Surrogate-model predictions

When Mn interstitial migration in SnO (P4/nmm, #129) (tetragonal, 2+ charge state) is calculated with estimated r²SCAN, the migration barrier is 0.65 eV.
When W interstitial migration in SiC (P6_3mc, #186) (4H, 2+ charge state) is calculated with ML-estimated HSE, the migration barrier is 2.86 eV.